Surrogate-model predictions

formula  system  theory  pairing energy (neutral defects, positive means attraction) [eV]
baddeleyite-type HfO$_{2}$  In$_{Hf}$–K$_{Hf}$ pair  ML-DFT-HSE06  1.34